{"compound": "Cu2CoSiTe2S2", "space_group": "C2", "method": "ML-DFT (r2SCAN)", "intensity of the strongest IR band [km/mol]": 403}
{"compound": "cubic Bi5CuS8", "space_group": "#216", "method": "ML-DFT (r2SCAN)", "intensity of the strongest IR band [km/mol]": 4755}
{"compound": "triclinic Al2Mg3Lu4O12", "space_group": "#2", "method": "ML-DFT (r2SCAN)", "intensity of the strongest IR band [km/mol]": 1754}
{"compound": "rhombohedral Ta3CrMg3N8", "space_group": "#166", "method": "ML-DFT (r2SCAN)", "intensity of the strongest IR band [km/mol]": 6974}
{"compound": "rhombohedral SrCoSnAs3O12", "space_group": "#148", "method": "ML-r2SCAN+U and HSE06", "intensity of the strongest IR band [km/mol]": 3374}
{"compound": "SrIr2(As2O7)2", "space_group": "P-1", "method": "ML-r2SCAN+U and HSE06", "intensity of the strongest IR band [km/mol]": 2410}
{"compound": "trigonal ULi2F6", "space_group": "#162", "method": "ML-r2SCAN and HSE06", "intensity of the strongest IR band [km/mol]": 1069}
{"compound": "Ca(BH4)2", "space_group": "Fddd", "method": "ML-DFT (r2SCAN)", "intensity of the strongest IR band [km/mol]": 915}
{"compound": "monoclinic ZrSi3S8", "space_group": "#14", "method": "ML-r2SCAN+rVV10 and r2SCAN", "intensity of the strongest IR band [km/mol]": 1196}
{"compound": "SrAg2S2", "space_group": "P-3m1", "method": "ML-r2SCAN+rVV10 and r2SCAN", "intensity of the strongest IR band [km/mol]": 833}
{"compound": "orthorhombic AlSr3P3", "space_group": "#64", "method": "ML-r2SCAN+rVV10 and r2SCAN", "intensity of the strongest IR band [km/mol]": 641}
{"compound": "orthorhombic MgBa2PN", "space_group": "#36", "method": "ML-r2SCAN+rVV10 and r2SCAN", "intensity of the strongest IR band [km/mol]": 989}
{"compound": "monoclinic CuV2PN2O12", "space_group": "#5", "method": "ML-r2SCAN+U and HSE06", "intensity of the strongest IR band [km/mol]": 3862}
{"compound": "Cu2ZnSiS4", "space_group": "P-421m", "method": "ML-r2SCAN+rVV10 and r2SCAN", "intensity of the strongest IR band [km/mol]": 921}
{"compound": "ZnIn3AsS4", "space_group": "P21", "method": "ML-r2SCAN+rVV10 and r2SCAN", "intensity of the strongest IR band [km/mol]": 439}
{"compound": "tetragonal AmRb2P4O12", "space_group": "#82", "method": "ML-r2SCAN and HSE06", "intensity of the strongest IR band [km/mol]": 3070}
{"compound": "CeMnO3", "space_group": "P3m1", "method": "ML-r2SCAN+U and HSE06", "intensity of the strongest IR band [km/mol]": 1976}
{"compound": "ScHfTaO6", "space_group": "P1", "method": "ML-DFT (r2SCAN)", "intensity of the strongest IR band [km/mol]": 1422}
{"compound": "orthorhombic BaCsI3", "space_group": "#62", "method": "ML-r2SCAN+rVV10 and HSE06", "intensity of the strongest IR band [km/mol]": 71}
{"compound": "monoclinic V2AgKO4F4", "space_group": "#13", "method": "ML-DFT (r2SCAN)", "intensity of the strongest IR band [km/mol]": 1975}
{"compound": "orthorhombic cesium metatitanate", "space_group": "#63", "method": "ML-DFT (r2SCAN)", "intensity of the strongest IR band [km/mol]": 1761}
{"compound": "monoclinic germanium(IV) sulfate", "space_group": "#12", "method": "ML-r2SCAN+U+rVV10 and PBEsol+U", "intensity of the strongest IR band [km/mol]": 2047}
{"compound": "trigonal Sr3Te2S", "space_group": "#164", "method": "ML-r2SCAN+rVV10 and r2SCAN", "intensity of the strongest IR band [km/mol]": 638}
{"compound": "monoclinic Sn2PtSr8O14", "space_group": "#5", "method": "ML-DFT (r2SCAN)", "intensity of the strongest IR band [km/mol]": 1730}